ML-DFT-r2SCAN gives LiLaCuSn2 [P-43m] a predicted E_g of 0.00 eV.